ML-r²SCAN predicts that Au1 Ir1 N1 Sr2 (space group P4/mmm) has a predicted E_gap of 0.0 eV.
ML-r²SCAN gives InAgGa (space group Pmm2) a predicted E_gap of 0.0 eV.
ML-r²SCAN+rVV10 predicts that Ir1 O4 Pu1 (space group I4₁md) has a predicted E_gap of 0.0 eV.
ML-r²SCAN0 gives Lu1 O6 Rb1 Sb1 Y1 (space group C2) a predicted E_gap of 6.1 eV.
ML-r²SCAN predicts that Ag2 Ca1 S4 W1 (space group Pca2₁) has a predicted E_gap of 0.8 eV.
ML-r²SCAN gives Ag3 Rb1 Rh1 Se6 (space group P1̄) a predicted E_gap of 0.0 eV.
ML-r²SCAN gives Na5ReO6 (space group C2/m) a predicted E_gap of 2.7 eV.
ML-r²SCAN gives B4 Ba2 In3 Mg1 (space group P4̄m2) a predicted E_gap of 0.0 eV.